Estimates for ideal, clean interfaces

ML-predicted r2SCAN+rVV10 gives Fm-3m GeTe(100) with a Cmcm CrB(010) overlayer (remark: this method failed a lab check: work of separation) an interface separation energy of 2.89 J/m².